{"compound": "β-Al1.25In0.5Ga0.25O3/β-AlIn0.25Ga0.75O3 on β-Al0.5Ga1.5O3(010)", "method": "an ML model of a dielectric-dependent hybrid with spin–orbit coupling", "remark": "this method failed a lab check", "band offset VBM(β-Al1.25In0.5Ga0.25O3) − VBM(β-AlIn0.25Ga0.75O3) [eV]": -0.04}